Every entry in this file is a machine-learned estimate of what the listed functional would return, not a calculated or measured result. Some random noise has been added.

Estimated solute segregation energy (energy with the dopant at its preferred interface site less that with it in the semiconductor) for interstitial Cl where W meets Si(111) (remark: an idealized interface) (estimated r2SCAN): -2.30 eV.
Method: estimated r2SCAN; property: interfacial segregation energy (energy at the preferred interface site, taking the semiconductor interior as zero); structure: interstitial Cr at the interface of amorphous Al2Hf2O7 on Si(001) (remark: an idealized interface; a learned potential made the glass); value: 0.10 eV.
Density functional theory with estimated r2SCAN puts the segregation energy (dopant energy at the best interface site minus that inside the semiconductor) for Bi substituting for Si at the plane of contact between Ni3Sb and Si(111) (remark: an idealized interface) at -1.3 eV.
Based on estimated r2SCAN, the dopant segregation energy (positive if the dopant prefers the semiconductor interior to every interface site) for NiSi2 on Si(110) with interstitial Mn at the interface (remark: an idealized interface) is estimated at -2.5 eV.
Estimated r2SCAN puts the bulk-to-interface transfer energy (dopant energy at the best interface site minus that in the semiconductor) for the Sn-on-Si substitution where Zr2Ag meets Si(001) (remark: an idealized interface) at -0.6 eV.
Turning to a single Cl interstitial at the junction of WGe2 and Si(001) (remark: an idealized interface), the estimated r2SCAN best-site segregation energy (interface minus semiconductor interior) amounts to -3.7 eV.
The segregation energy per atom (most stable interface position minus a position inside the semiconductor) for an interface between La2Ni3 and Si(110) containing B substituting for Si (remark: an idealized interface), according to estimated r2SCAN, is -0.7 eV.
Applied to one Mo atom in an interstitial position at an interface site in the V3Ge (relaxed from COD 1538974)/SiGe(001) stack (remark: an idealized interface), estimated r2SCAN gives the segregation energy per dopant atom as -2.23 eV.
Question: For the vanadium interstitial at the Mo3Si (A15)/Ge(111) interface (remark: an idealized interface), what is the interfacial dopant segregation energy in estimated r2SCAN? Answer: about -3.1 eV.
For a system consisting of a single N interstitial at an interface site in the PtGe/Si(001) stack (remark: an idealized interface), the estimated r2SCAN segregation energy per atom (most stable interface position minus a position inside the semiconductor) is about -1.7 eV.
For the segregation energy (final minus initial energy as the dopant leaves the semiconductor interior for the best interface site) for N on a host lattice site at the interface between amorphous Dy0.9Si0.1O1.55 and SiGe(001) (remark: an idealized interface; a learned potential made the glass), the estimated r2SCAN value is -1.6 eV.
The estimated r2SCAN functional places the dopant segregation energy (best interface site relative to the semiconductor interior, negative if the interface is preferred) for P occupying one Si site at an interface site in the Rh/Si(001) stack (remark: an idealized interface) at about -0.94 eV.
In this work, the solute segregation energy (energy with the dopant at its preferred interface site less that with it in the semiconductor) for the N_Ge substitutional defect at the buried interface of Sr5Ge3-covered Ge(110) (remark: an idealized interface) at the estimated r2SCAN level is -2.4 eV.
The estimated r2SCAN segregation energy (energy change on moving the dopant from inside the semiconductor to its most stable interface site) for an extra F atom between lattice sites placed at the WC (WC type)-on-Si(001) interface (remark: an idealized interface) is about -1.34 eV.
The estimated r2SCAN functional places the segregation energy (energy change on moving the dopant from inside the semiconductor to its most stable interface site) for a substitutional P atom at the interface that Ge(110) forms with CaGe (remark: an idealized interface) at about -1.2 eV.
